compound, space group, theory, result
Sc₂Al₃ZnCo₅Ir₃, Pmm2, ML-r²SCAN, reflectance (550 nm) 54 %
MnRu₃Ag₄, P4/mmm, ML-r²SCAN, elastic constant (C33) 162 GPa
CsZn₃SbS₂, Imm2, ML-r²SCAN, estimated least direct gap 1.2 eV
Ag₅BiSe, P6/mmm, ML-r2SCAN+rVV10, states at Fermi level 0.18 per eV per atom
LaCuSiAs, P4/nmm, ML-r²SCAN, Poisson ratio 0.26
LiCoO₂(0001)/Ta₂O₅(100), -, ML-r2SCAN+rVV10, interface dipole -2.2 eV
V₄GaInN₂, P6̄m2, ML-r²SCAN, spin polarisation of current -4 %
Rh₂PdAu, P4/mmm, ML-r²SCAN, elastic constant (C66) 70 GPa